{"formula": "tetragonal potassium tetrafluorocuprate(II)", "sg": "I4/mmm", "xc": "ML-r²SCAN+U", "largest spin magnetic moment in an atom-centered sphere [μ_B]": 0.75}
{"formula": "orthorhombic Fr₂KLuSb₂", "sg": "Ibam", "xc": "ML-r²SCAN+SOC", "conduction band spin-splitting energy [meV]": 0.0}